Estimated by a model fitted to DFT

hexagonal La2O3, B substituting for La paired with substitutional Hf on the La site at nearest-neighbour distance by ML-HSE06 → neutral complex dissociation energy 0.59 eV
polar orthorhombic HfO2, Al on Hf's site next to K on Hf's site by surrogate HSE06 → binding energy (positive if they attract) (Al_Hf(-1) + K_Hf(0) → Al_Hf–K_Hf(-1)) 1.68 eV
monoclinic zirconia, complex of lithium on the zirconium site and vanadium at an interstitial site by estimated HSE06 hybrid DFT → binding energy of the complex ($\mathrm{Li_{Zr}}^{3-}$ + $\mathrm{vanadium_{i}}^{3+}$ -> ($\mathrm{Li_{Zr}}$–$\mathrm{vanadium_{i}}$)$^{0}$, > 0 is attractive) 3.47 eV
wurtzite GaN [P63mc], nearest-neighbour pair of the H_i defect and interstitial Li by estimated HSE06 → reaction energy gain for H_i(+1) + Li_i(+1) → H_i–Li_i(+2) -0.23 eV
wurtzite AlN, Mn replacing an Al atom beside an As_N substitution by ML-HSE06 → pair binding energy for a Fermi level at the valence band's top -0.39 eV
3C-SiC, Pd on the Si sublattice directly beside substitutional Cl on the C site by estimated HSE06 → fixed-charge binding energy for Cl_C(+3) + Pd_Si(-1) → Cl_C–Pd_Si(+2) 2.46 eV
zinc blende GaP, substitutional zinc impurity at the gallium site paired with vanadium at an interstitial site by ML-HSE06 hybrid DFT → binding energy E_b for (Zn_Ga–vanadiumᵢ)[+1] formed from Zn_Ga[−1] + vanadiumᵢ[+2] (> 0 is attractive) 1.01 eV
C [Fd-3m], vacancy of C next to interstitial vanadium (V, which isn't a vacancy) by ML-estimated HSE → pair binding energy ((v_C-vanadium_i)^{•} formed from v_C^{×} + vanadium_i^{•}, positive = bound) 7.33 eV
β-Ga2O3 [C2/m], Mg on Ga's site next to interstitial vanadium (V, which isn't a vacancy) by ML-predicted HSE → binding energy Eb for Mg_Ga^-1 + vanadium_i^+1 -> (Mg_Ga–vanadium_i)^0 (positive = bound) 0.67 eV
θ-Al2O3, nearest-neighbour configuration of the Hf_Al substitutional defect and an extra Cr atom between lattice sites by ML-estimated HSE06 → complex binding energy with E_F at mid-gap -0.37 eV
diamond cubic Si [Fd-3m], Zn substituting for Si and the Au_Si substitutional defect on neighbouring sites by estimated HSE06 → fixed-charge binding energy for Au_Si(+1) + Zn_Si(0) → Au_Si–Zn_Si(+1) 1.63 eV
alpha-quartz SiO2, F on O's site next to Si on O's site by ML-estimated HSE06 → energy released by the reaction F_O(+1) + Si_O(0) → F_O–Si_O(+1) 0.86 eV
zinc-blende GaAs, Li_i defect as a nearest neighbour of one As atom in place of a host Ga atom by surrogate HSE06 → complex binding energy, As_Ga(0) + Li_i(+1) + 2 e⁻ → As_Ga–Li_i(-1) 0.37 eV
α-quartz GeO2 [P3121], nearest-neighbor pair of a Ge vacancy and In substituting for Ge by ML-HSE06 → energy released by the reaction In_Ge(-1) + v_Ge(0) → In_Ge–v_Ge(-1) 1.28 eV
cubic BN, P_B substitution paired with silicon on the boron site by surrogate HSE06 → binding energy (positive if they attract) (P_B(0) + Si_B(-1) → P_B–Si_B(-1)) 1.77 eV
rock-salt MgO, nearest-neighbour pair of C at a site normally held by O and a single Ca atom replacing Mg by estimated HSE06 → binding energy of the -1 complex 0.14 eV
wurtzite ZnO, S_O-Sc_Zn complex by ML-predicted HSE06 → binding energy (positive if they attract) (between neutral defects) -0.22 eV
zinc-blende CdTe [F-43m], Cl on Te's site next to interstitial K by surrogate HSE06 → binding energy when E_F lies at mid-gap -0.21 eV
bixbyite In2O3 [Ia-3], nearest-neighbor pair of antimony on the indium site and substitutional hafnium on the indium sublattice by estimated HSE06 → binding energy for E_F pinned at mid-gap -0.63 eV
CuAu-type InGaAs2, Sr on Ga's site next to Zn on In's site, an ordered alloy by surrogate HSE06 → binding energy of the complex formed via Sr_Ga(0) + Zn_In(-1) + h⁺ → Sr_Ga–Zn_In(0) 0.42 eV
cubic Sc2O3 [Ia-3], Hf on Sc's site next to N on O's site by ML-HSE06 → neutral-state association energy 3.7 eV
zinc-blende InP [F-43m], single P atom replacing In immediately neighbouring an interstitial F atom by ML-HSE06 → binding energy (positive if they attract) (Fermi level at the conduction band's bottom) 0.51 eV
ZnTe [F-43m], yttrium on the zinc site beside substitutional tellurium on the zinc sublattice by ML-HSE06 → complex binding energy, Te_Zn(0) + Y_Zn(+1) → Te_Zn–Y_Zn(+1) 0.21 eV
rutile SnO2, Y on Sn's site next to interstitial Cl by estimated HSE06 → complex binding energy, Y_Sn(0) + Cl_i(+2) → Y_Sn–Cl_i(+2) 1.04 eV